{"compound": "TaAlSi30C32", "space_group": "P-43m", "method": "ML-r2SCAN", "ε_elec from r2SCAN": 6.9}
{"compound": "CaIrZnGa2", "space_group": "I4/mmm", "method": "ML-r2SCAN", "E_form [eV atom⁻¹]": -0.5}
{"compound": "Mg2SnO4", "space_group": "P-3m1", "method": "ML-r2SCAN", "hole effective mass [m_e]": 4}
{"compound": "Pm-3m TlBr(110)/Fm-3m SnF3(110) heterointerface", "method": "ML-r2SCAN+rVV10 with HSE06 band edges", "valence band offset of TlBr with respect to SnF3 [eV]": 1.4}
{"compound": "KTaTeO6", "space_group": "P-31c", "method": "ML-r2SCAN", "conduction-band effective mass [m_e]": 0.8}
{"compound": "amorphous Ge16Sb22Se62", "method": "ML-r2SCAN+D3", "remark": "a learned potential made the glass", "energy of formation [eV atom⁻¹]": -0.2}
{"compound": "film of Pm-3m Ti3InN(100) on P42/mnm MgSb2O6(100)", "method": "ML-r2SCAN+rVV10 with HSE06 band edges", "remark": "this method failed a lab check", "n-type barrier height [eV]": -0.3}
{"compound": "a-As18S60Te22", "method": "an ML model of a learned potential", "ρ_mass [g/cm3]": 3.5}
{"compound": "Mg2Ge3O8", "space_group": "C2/m", "method": "ML-r2SCAN", "total (electronic + ionic) dielectric constant": 9}
{"compound": "ordered Sr1.5Ca1.5Ga2(100)", "space_group": "Amm2", "method": "ML-r2SCAN", "work function [eV]": 2.7}
{"compound": "LiTi2Rh3(01-11)", "space_group": "P-3m1", "method": "ML-r2SCAN", "work function [eV]": 3.7}
{"compound": "Rb5Ac2Am5C3O25", "space_group": "P63/mmc", "method": "ML-r2SCAN", "predicted VBM–CBM gap [eV]": 0.5}
{"compound": "TlCd2AuS4", "space_group": "I4/m", "system": "neutral S-site vacancy (V_S), sulfur-rich environment", "method": "ML-r2SCAN", "ΔE_f [eV]": 1.1}
{"compound": "Mo3Si/SiGe(100) stack", "method": "ML-r2SCAN with HSE06 band edges", "remark": "this method failed a lab check", "n-type barrier height [eV]": 0.7}
{"compound": "Sn4As3 on InGaAs2(110)", "method": "ML-r2SCAN with HSE06 band edges", "remark": "this method failed a lab check", "n-type barrier height [eV]": 0.0}
{"compound": "La2Y5Hf3Be6Zn4Sb20", "space_group": "Pm", "method": "ML-r2SCAN+rVV10", "plasma frequency [eV]": 2.8}